Approximate values: calculated results with some random noise added.

Estimated Eb for neutral pair from neutral constituents (positive = bound) for Si on B's site next to Si on B's site in h-BN (P63/mmc) (approximate HSE06): 0.75 eV.
With the approximate HSE06 functional, the Eb for neutral pair from neutral constituents (positive = bound) for a Ca–Sc defect pair (Ca_Hf–Sc_Hf) in monoclinic HfO₂ (#14) (remark: the host may rearrange around Ca_Hf–Sc_Hf(0); the host may rearrange around Ca_Hf(0)) works out to about 0.7 eV.
The approximate HSE06 Eb for neutral pair from neutral constituents (positive = bound) for a Hf–Sc defect pair (Hf_Al–Sc_Al) in AlN is 0.70 eV.
In the approximate HSE06 description of Al on Hf's site next to S on O's site in monoclinic HfO2 (P21/c) (remark: a level of Al_Hf–S_O may be missing), the Eb for neutral pair from neutral constituents (positive = bound) is about 3.1 eV.
Note that the approximate HSE06 Eb for neutral pair from neutral constituents (positive = bound) for a B–P defect pair (B_Si–P_Si) in 3C-SiC (#216) is 2.1 eV.
As for a Si–C defect pair (Si_C–Cᵢ) in cubic diamond (C), the Eb for neutral pair from neutral constituents (positive = bound) with approximate HSE06 comes out at 1.14 eV.
